Predictions of a model fitted to DFT for real and hypothetical materials (not calculations).

ML-RPBE run on O5RhTiY [No. 129], (001) slab finished: energy of adsorption of COOH (GGA-RPBE) = -0.5 eV
ML-RPBE run on InTi4O4 [C2/m], (20-1) surface finished: E_ads(O) from RPBE = -1.7 eV
ML-RPBE run on AuHfIr2 [No. 225], (110) slab finished: energy of adsorption of CO (GGA-RPBE) = -2.1 eV
an ML model of the study of adsorption in HSE06 (starting from r²SCAN's structures) run on LaAcN2 [Pmn21], (110) surface finished: DFT-HSE06 adsorption energy of atomic hydrogen = -0.7 eV